Neural-network predictions for known or invented materials

ML-r2SCAN meta-GGA run on amorphous Si50Ge38B12 oxide (remark: a learned potential made the glass) finished: static relative permittivity ε_r = 4.4